We used a machine-learned model to estimate what the named method would give for every value below; these are not calculations or measurements. Some random noise has been added.

If you need the relaxed adhesion energy (work per area to split the interface, minimized over which surface keeps the impurity) for a film of Pd(001) on Al2O3(11-20) (corundum type) with 5.6 atoms/nm² of carbon at the interface (remark: not checked against measurements), estimated DFT-r2SCAN gives about 0.3 J/m^2.
Checked the estimated r²SCAN+rVV10 relaxed work of separation (cost per unit area of detaching the film, with the impurity on the more favourable face) for an overlayer of Zn(0001) on rhombohedral trifluoride-structured AlF3(11-20) with aluminum at 3.6 atoms per nm² at the buried interface (remark: this method failed a lab check: a work of adhesion's change between two substrates) and got 0.39 J/m^2.
According to estimated DFT-HSE06, the binding energy E_b (neutral defects, energy released on pairing) for a palladium–arsenic defect pair (Pd_Be–As_Be) in wurtzite beryllium monoxide equals 3.50 eV.
The binding energy (positive if they attract) (between neutral defects) for B on Zr's site next to Ba on Zr's site in monoclinic ZrO2 (P21/c), according to estimated DFT-HSE06, is 0.3 eV.
With exchange and correlation described by estimated DFT-HSE06, the complex binding energy (neutral pair from neutral constituents, positive if bound) for a vacancy of O next to interstitial Au in HfO2 (Pca21) is 6.4 eV.
In the estimated DFT-r2SCAN description of zinc at a site normally held by Si at the interface between Lu and Si(001) (remark: an idealized interface), the segregation energy (dopant energy at the best interface site minus that inside the semiconductor) is -2.6 eV.
The estimated r²SCAN+rVV10 number for the relaxed work of adhesion of Pt(001) bonded to matlockite-structured BiOCl(001) with a sheet density of 6.6e14 fluorine atoms per cm² in between (remark: this method failed a lab check: a work of adhesion's change between two substrates) is 0.73 J/m^2.
